ML-r2SCAN+rVV10 gives BiYS<sub>3</sub> (Cmcm) a CBM effective mass of 0.54 m₀.
ML-r2SCAN+rVV10 gives Na<sub>2</sub>Y<sub>2</sub>HfSe<sub>6</sub> (C2/m) a CBM effective mass of 0.61 m₀.
ML-r2SCAN meta-GGA predicts that Cs<sub>4</sub>WS<sub>5</sub> (P2<sub>1</sub>) has a CBM effective mass of 2.9 m₀.
ML-r2SCAN meta-GGA predicts that Ag<sub>2</sub>MgGeSe<sub>2</sub>S<sub>2</sub> (C2) has a CBM effective mass of 0.187 m₀.
ML-r2SCAN meta-GGA gives Mg8Si7Hg3PbF54 (P21/m) a CBM effective mass of 1.39 m₀.
ML-r2SCAN meta-GGA predicts that KAl<sub>5</sub>Ag<sub>4</sub>S<sub>9</sub>O (Pmmm) has a CBM effective mass of 0.35 m₀.
ML-r2SCAN+rVV10 predicts that NaScBa<sub>2</sub>Se<sub>4</sub> (P2/m) has a CBM effective mass of 0.58 m₀.
ML-HSE06 with spin–orbit coupling predicts that Mg<sub>2</sub>SiAg<sub>4</sub>SnSe<sub>6</sub>S<sub>2</sub> (P-1) has a CBM effective mass of 0.234 m₀.
ML-r2SCAN meta-GGA gives SrSmGa3O7 (Cmm2) a CBM effective mass of 0.40 m₀.
ML-r2SCAN+rVV10 predicts that C<sub>12</sub>H<sub>13</sub>P<sub>3</sub>S (P-1) has a CBM effective mass of 4.0 m₀.
ML-r2SCAN meta-GGA predicts that tetragonal F15 H5 K8 Mg3 Mn1 (P43212) has a CBM effective mass of 3.2 m₀.
ML-r2SCAN+rVV10 gives CoF<sub>2</sub> (P2<sub>1</sub>/c) a CBM effective mass of 15.6 m₀.